RaMn(SbO3)2 (space group P-1) by ML-r2SCAN+U and HSE06 -> static dielectric constant 12.1
Y2CoF8 (space group C2/m) by ML-r2SCAN+U and HSE06 -> static dielectric constant 8.2
AgMnO4·3H2O (space group P6_3mc) by ML-r2SCAN and r2SCAN+rVV10 -> static dielectric constant 7.6
Ho3WO6(RhO3) (space group P6_3) by ML-r2SCAN -> static dielectric constant 17.6